Estimated by a model fitted to DFT

- HfO2 (space group Pca21), P in interstitial configuration in charge state +3, polar orthorhombic: ML-HSE06 rate-limiting migration barrier 1.55 eV